Estimated by a model fitted to DFT

ZnSe, carbon diffusing interstitially, charge state +4; ML-predicted r²SCAN; migration barrier: 1.47 eV